In place of calculations or measurements, all entries below give a machine-learned model's estimate of what the named method would yield. Some random noise has been added.

Note that the ML-estimated r2SCAN relaxed work of separation (cost per unit area of detaching the film, with the impurity on the more favourable face) for the interface between Pd(001) and bixbyite-type In2O3(110) containing 1.1e15 atoms/cm² of B (remark: not checked against measurements) is 1.7 J/m².
ML-estimated r2SCAN puts the work of separation after relaxation for the interface between V(110) and Zr-ended Zr2SnC(0001) (211 MAX structure) containing Cl at a dose of 9.2e14 cm^-2 (remark: not checked against measurements) at 0.0 J/m².
For the separation energy per unit area (after relaxation, impurity kept on the side that minimizes the energy) of Ag(111) in contact with TiSi-ended Ti5Si3(10-11) (Mn5Si3 structure) across an interface containing B at an areal density of 2.5 nm^-2 (remark: not checked against measurements), ML-estimated r2SCAN yields 1.9 J/m².
In the case of a film of TiN(001) on TaN-ended ε-Fe2N-type Ta2N(11-21) with Cl at 0.46 monolayer coverage at the interface (remark: this method has passed no lab check, and failed one on pairs that react), the separation energy per unit area (after relaxation, impurity kept on the side that minimizes the energy) from ML-estimated r2SCAN+rVV10 is 0.9 J/m2.
The predicted relaxed adhesion energy (work per area to split the interface, minimized over which surface keeps the impurity) for the Ni(111)/delafossite-type PtCoO2(01-12) junction incorporating H impurities at 1.3e15 cm⁻² (remark: not checked against measurements), using ML-estimated r2SCAN, is 1.1 J/m2.
For the Cu(111)/CaO(001) (rock salt structure) stack with N at an areal density of 8.8 nm^-2 between the layers (remark: this method failed a lab check: a work of adhesion's change between two substrates), the relaxed interfacial work of separation expected from ML-estimated r2SCAN+rVV10 is 0.3 J/m2.
At the ML-estimated r2SCAN+rVV10 level, the work of separation (relaxed separated slabs minus the joined interface, per unit area, with the impurity on its preferred side) for the Ag(001)/Al-ended Ti2AlN(0001) (211 MAX structure) boundary decorated with a sheet density of 1.3e15 S atoms per cm² (remark: this method has passed no lab check, and failed one on pairs that react) is 0.8 J/m2.
Within ML-estimated r2SCAN, the separation energy per unit area (after relaxation, impurity kept on the side that minimizes the energy) for the interface between Cu(111) and LiNbO3(11-20) (lithium niobate structure) containing 2.4 atoms/nm² of F (remark: not checked against measurements) comes to 0.93 J/m2.
Our ML-estimated r2SCAN+rVV10 estimate of the relaxed work of separation (cost per unit area of detaching the film, with the impurity on the more favourable face) for an overlayer of Sr(001) on Zr-ended ZrB2(0001) (aluminium diboride structure) with 1.33 ML of Mn at the buried interface (remark: this method has passed no lab check, and failed one on pairs that react) is 1.92 J/m2.
The relaxed adhesion energy (work per area to split the interface, minimized over which surface keeps the impurity) that ML-estimated r2SCAN assigns to the Bi(0001)-on-Ga2O3(100) (β-gallia structure) interface carrying an amount of F equivalent to 0.83 ML (remark: not checked against measurements) is 0.32 J/m².
Applied to Ag(001) in contact with WSi2(001) (molybdenum disilicide structure) across an interface containing O at 10.8 atoms per nm² (remark: not checked against measurements), ML-estimated r2SCAN gives the relaxed work of separation (cost per unit area of detaching the film, with the impurity on the more favourable face) as about 0.1 J/m2.
Within the ML-estimated r2SCAN approximation, the work of separation (relaxed separated slabs minus the joined interface, per unit area, with the impurity on its preferred side) for a layer of Tl(0001) on a substrate of TaSi2(10-11) (C40 structure) with 8.1e14 atoms/cm² of Cl sandwiched between them (remark: not checked against measurements) takes the value 0.5 J/m².
As for Ni(001)/HfO2(001) (baddeleyite structure) with 1.1e15 Mg atoms per square centimetre between film and substrate (remark: this method failed a lab check: a work of adhesion's change between two substrates), the relaxed separation energy per unit area with ML-estimated r2SCAN+rVV10 comes out at 1.6 J/m².
Modelling a layer of Al3Sc(111) on a substrate of CrB-type NbB(010) with 11.2 atoms/nm² of B sandwiched between them (remark: this method has passed no lab check, and failed one on pairs that react) with ML-estimated r2SCAN+rVV10, one finds that the impurity-modified work of separation is about 4.0 J/m².
Going by ML-estimated r2SCAN, the work of adhesion (energy per area to part the interface into relaxed surfaces, leaving the impurity where the energy is lower) for Pd(111) on orthorhombic perovskite-type SrSnO3(001) with B at a dose of 1.2e15 cm^-2 trapped beneath the film (remark: not checked against measurements) should be 1.92 J/m².
The entry for TiN(001) on ε-TaN-type TaN(11-20) with 11.5 B atoms per square nanometre between them (remark: not checked against measurements) records the ML-estimated r2SCAN relaxed work of separation (cost per unit area of detaching the film, with the impurity on the more favourable face) as 1.8 J/m².
Density functional theory with ML-estimated r2SCAN+rVV10 puts the interfacial work of separation for orthorhombic perovskite-type YAlO3(001) coated with Cr(110), with Cl at 9.0 atoms per nm² at the boundary (remark: this method failed a lab check: a work of adhesion's change between two substrates) at about 0.5 J/m².
For the relaxed work of separation of Pt(111) on α-cristobalite-type SiO2(101) with O at 1/3 monolayer coverage between them (remark: this method failed a lab check: a work of adhesion's change between two substrates), ML-estimated r2SCAN+rVV10 yields 0.5 J/m².
